ML estimates for materials that may not exist (not first-principles results):

Compound; Space group; Method; Result
LiCr3S5; C2/m; ML-r²SCAN; distance to the next conduction band of its spin 0.03 eV
Ca2NiRu4Ge3 (calcium nickel ruthenium germanide); P4/mmm; ML-r²SCAN; states at Fermi level with spin-orbit coupling 0.641 per eV per atom
BiInTe (bismuth indium telluride); Pbam; ML-r2SCAN+rVV10; density 7.17 g/cm³
Mn2NbAu3(PO4)6; P1; ML-r2SCAN+U; bulk over shear modulus 1.84